Approximate values from a learned model for real and hypothetical materials:

## triclinic BiMnInO₅ in P1
ML-HSE06 results
predicted E_gap: 2.03 eV